Surrogate-model predictions

| Formula | Theory | Remark | Work of separation [J/m²] |
|---|---|---|---|
| Ru5Si3 (100)/SnF4 (001) | estimated r2SCAN+rVV10 | this method failed a lab check: work of separation | 0.97 |
| TiIr3 (100)/CaGeN2 (110) | estimated r2SCAN+rVV10 | this method failed a lab check: work of separation | 2.57 |
| NdSe2 (100)/AgAlSe2 (110) | estimated r2SCAN+rVV10 | - | 0.57 |
| ZrSi (010)/Ni3Sn4 (001) | estimated r2SCAN+rVV10 | - | 2.25 |